At the ML-r2SCAN, quasi-harmonic to first order level, Sr$_{3}$MgGe$_{2}$O$_{8}$ (No. 18) shows a r²SCAN orientation-averaged coefficient of linear thermal expansion at 300 K of 12.0 10⁻⁶/K.
At the ML-r2SCAN meta-GGA level, Ag2ZnGeS4 (P2_1/m, #11) shows an orientation-averaged linear expansion coefficient α(300 K) of 9.8 10⁻⁶/K.
According to ML-r2SCAN meta-GGA, Ba$_{4}$In$_{5}$ (No. 194) has an orientation-averaged linear expansion coefficient α(300 K) of 19.2 10⁻⁶/K.
At the ML-r2SCAN, quasi-harmonic to first order level, UO (No. 187) shows a r²SCAN orientation-averaged coefficient of linear thermal expansion at 300 K of 9.2 10⁻⁶/K.